# ML estimates for possibly hypothetical materials (not simulated directly)

With ML-r2SCAN, we obtain for WCoIr2 (Cmcm, #63) a cohesive energy including spin-orbit coupling of 6.5 eV/atom.